Learned estimates of DFT results:

ML-r2SCAN run on largely disordered Tl3Ni on amorphous HfO2, with 7 O/nm² at the interface (remark: a learned potential made the glass; this method failed a lab check) finished: effective metal work function = 5.07 eV
ML-r2SCAN run on crystalline ZrMgC2 on amorphous HfSiO4 (remark: a learned potential made the glass; this method failed a lab check) finished: effective metal work function = 3.82 eV